Rough figures, taken from calculations and perturbed at random

monoclinic ZrO2 in P21/c, F on O's site next to F on O's site / approximate HSE06 / complex binding energy for E_F = E_v + E_g/2 (energy released on pairing): -0.33 eV
cubic diamond (carbon), nitrogen substitutional adjacent to interstitial carbon / approximate HSE06 / (0/-1) CTL above the VBM: 3.99 eV